Estimated by a model fitted to DFT

cubic yttrium(III) oxide [Ia-3, No. 206], O$_{i}$-Ni$_{i}$ associate by ML-estimated HSE06 → E$_{bind}$ (Ni$_{i}$ (q = +2) + O$_{i}$ (q = 0) -> (Ni$_{i}$–O$_{i}$) (q = +2), positive = bound) 0.32 eV
cadmium telluride, interstitial lanthanum diffusion, q=+3 by ML-HSE06 → migration barrier 1.11 eV
4H-SiC [P63mc], Be on Si's site next to In on C's site by ML-predicted HSE06 → E$_{bind}$ (Be$_{Si}$ (q = 0) + In$_{C}$ (q = +2) + h⁺ -> (Be$_{Si}$–In$_{C}$) (q = +3), positive = bound) 3.42 eV
AlN [P63mc], B migration by the interstitial mechanism, wurtzite, charge +1 by ML-r2SCAN → migration barrier 1.25 eV
ferroelectric orthorhombic hafnium dioxide, Be$_{i}$-F$_{O}$ associate by ML-predicted HSE06 → E$_{bind}$ (F$_{O}$ (q = +1) + Be$_{i}$ (q = 0) -> (F$_{O}$–Be$_{i}$) (q = +1), positive = bound) 0.12 eV
sinoite (disilicon dinitride oxide), F$_{i}$-Cl$_{i}$ associate by ML-HSE06 → E$_{bind}$ (neutral pair from neutral constituents, positive = bound) 3.29 eV
gallia [C2/m, No. 12], gallium-vacancy-assisted migration of gallium-site phosphorus, β-phase, q=-1 by ML-estimated HSE06 → migration barrier 3.73 eV
monoclinic zirconium oxide, Va$_{Zr}$-C$_{O}$ associate by estimated HSE06 → E$_{bind}$ (neutral pair from neutral constituents, positive = bound) 9.08 eV
hexagonal boron nitride, Li$_{i}$-In$_{B}$ associate by ML-estimated HSE06 → E$_{bind}$ (neutral pair from neutral constituents, positive = bound) 2.07 eV
gallium(III) nitride, vanadium at an interstitial site complexed with chlorine at an interstitial site by estimated HSE06 (remark: shallow levels aren't counted) → transition level ε(3+/2+) measured from the VBM 1.13 eV
sapphire (aluminium oxide), P$_{O}$-Be$_{Al}$ associate by estimated HSE06 → E$_{bind}$ (Fermi energy at the valence band edge, positive = bound) 3.03 eV
rhombohedral perovskite lanthanum aluminum oxide, Mg$_{Al}$-Ba$_{La}$ associate by estimated HSE06 → E$_{bind}$ (Fermi energy at the valence band edge, positive = bound) 0.2 eV